# Machine-learning estimates (not calculations)

Task: estimate the ML-r2SCAN meta-GGA result for Li3Rh2NpSe6 [C2/m] (remark: without LO-TO splitting).
Answer: highest zone-center phonon frequency 288 cm⁻¹